{"compound": "Cs2ZrSn3Te5Se", "space_group": "C2", "method": "ML-HSE06", "ion-clamped dielectric constant": 10}
{"compound": "Lu2NiS4", "space_group": "Pnma", "system": "neutral S vacancy, S-rich", "method": "ML-r2SCAN+rVV10", "ΔEf [eV]": 3.2}
{"compound": "SrGaF5", "space_group": "P212121", "system": "S on F's site", "method": "ML-HSE06", "remark": "further charges may be stable", "donor level (+/0) above Ev [eV]": 3.8}
{"compound": "amorphous Ge49Al44Ta7 oxide", "method": "ML-r2SCAN+rVV10", "remark": "a learned potential made the glass", "tensile modulus [GPa]": 92}
{"compound": "monoclinic KSb", "space_group": "#14", "system": "O substitutional on Sb", "method": "ML-r2SCAN+rVV10 with HSE06 band edges", "remark": "further charges may be stable", "acceptor level (0/-) above Ev [eV]": 0.6}
{"compound": "triclinic KThP3O10", "space_group": "#1", "method": "ML-r2SCAN", "average linear thermal expansion coefficient at 300 K [ppm/K]": 10}
{"compound": "2L-FePS3", "method": "ML-r2SCAN+rVV10", "remark": "this method failed a lab check", "W_sep [J m-2]": 0.27}
{"compound": "Ag (110)/monolayer PdSe2", "method": "ML-r2SCAN+rVV10", "ideal work of separation (unrelaxed) [J m-2]": 1.0}